These calculated values have been blurred a little, so none is exact.

If approximate r²SCAN+rVV10 is used for the PaN (110) (Fm$\bar{3}$m)/Pd$_2$Si (10$\bar{1}$0) (P$\bar{6}$2m) interface, the resulting work of separation is about 2.96 J/m^2.
For the CdZnTe$_2$ (100) (P$\bar{4}$m2) [zincblende (110)]/CaF$_2$ (110) (Fm$\bar{3}$m) interface, the approximate r²SCAN+rVV10 work of separation is about 0.37 J/m^2.
Going by approximate r²SCAN+rVV10, the work of separation for CuAu(101) on V-ended SrVO3(001) (cubic perovskite structure) should be 1.37 J/m^2.
Evaluating the work of separation for Pbca HfO2(010) on I41/a AgTcO4(001) with approximate r²SCAN+rVV10 gives 1.85 J/m^2.
